ML estimates for real and hypothetical materials (not calculations).

EuSi2/α-Ga2O3(0001) Schottky contact by ML-r2SCAN => interface energy -3.41 J/m2
Cu2Sb on BeTe(001) by ML-r2SCAN => interface energy 0.65 J/m2